{"formula": "P6/mmm YSi2(10-11) on Fm-3m NaBr(100)", "xc": "ML-r2SCAN+rVV10", "remark": "this method failed a lab check", "work of separation [J/m²]": 0.33}
{"formula": "Ag(110) contact to monolayer SnSe", "xc": "ML-r2SCAN+rVV10", "unrelaxed work of separation [J/m²]": 0.95}
{"formula": "junction between AlSb₀.₇₅As₀.₂₅ and Ga₀.₈₇₅In₀.₁₂₅As, strained to AlAs₀.₄₃₇₅Sb₀.₅₆₂₅ (001)", "xc": "ML-HSE06 + SOC", "remark": "this method failed a lab check", "hole barrier from the first layer into the second [eV]": -0.03}
{"formula": "RhPdCo₂(0001) slab", "sg": "R-3m, No. 166", "xc": "ML-r2SCAN meta-GGA", "surface energy [J/m²]": 1.60}
{"formula": "junction between In₀.₁₈₇₅Al₀.₁₂₅Ga₀.₆₈₇₅As₀.₆₂₅P₀.₃₇₅ and MgTe₀.₈₇₅Se₀.₁₂₅, strained to In₀.₃₇₅Al₀.₆₂₅As (001)", "xc": "ML-HSE06 + SOC", "remark": "this method failed a lab check", "hole barrier from the first layer into the second [eV]": 0.40}
{"formula": "SrZn₅", "sg": "P6/mmm, No. 191", "xc": "ML-r2SCAN meta-GGA", "resistivity at 300 K [μΩ cm]": 16.2}
{"formula": "junction between β-Al₀.₂₅In₀.₅Ga₁.₂₅O₃ and β-Ga₁.₂₅Al₀.₇₅O₃, strained to β-Al₁.₂₅Ga₀.₇₅O₃ (010)", "xc": "an ML model of a dielectric-dependent hybrid + SOC", "remark": "this method failed a lab check", "hole barrier from the first layer into the second [eV]": 0.22}
{"formula": "O₄H₂N₃S₂", "sg": "P-1, No. 2", "xc": "ML-r2SCAN+rVV10", "formation energy [eV per atom]": -0.57}
{"formula": "P63/mmc WB2(0001) on I41md NbP(101)", "xc": "ML-r2SCAN+rVV10", "remark": "this method failed a lab check", "work of separation [J/m²]": 4.49}
{"formula": "Hf2Zr7Al4Cu2Sn2", "sg": "P4/nmm", "xc": "ML-r2SCAN meta-GGA", "estimated band gap [eV]": 0.00}
{"formula": "Fm-3m NaCl(110) on F-43m AlSb(110), fit 2", "xc": "ML-r2SCAN+rVV10 with HSE06 band edges", "valence offset (film less substrate) [eV]": -4.62}
{"formula": "Sr₂Ga₃Al₄Si", "sg": "P-4m2, No. 115", "xc": "ML-r2SCAN, quasi-harmonic to first order", "mean linear thermal expansion at 300 K by r2SCAN [10⁻⁶/K]": 16.2}
{"formula": "TiN(100) contact to monolayer PdSe₂", "xc": "ML-r2SCAN+rVV10", "unrelaxed work of separation [J/m²]": 1.42}
{"formula": "Ca7InN4", "sg": "Pbam", "xc": "ML-r2SCAN meta-GGA", "shear modulus [GPa]": 35.2}
{"formula": "Hf₃Zr₃As₂O₆", "sg": "P3m1, No. 156", "xc": "ML-r2SCAN meta-GGA", "formation energy [eV per atom]": -2.69}
{"formula": "AgBiSCl₂", "sg": "Cmcm, No. 63", "case": "point defect Gd_Bi", "xc": "ML-r2SCAN with HSE06 band edges", "remark": "further charges may be stable; 4f levels left out", "transition level above valence band (0/-1) [eV]": 2.01}